# ML estimates for real and hypothetical materials (not calculations)

When ordered MgTe₀.₂₅S₀.₇₅ (No. 31) is calculated with ML-HSEsol, the electronic permittivity is 4.13.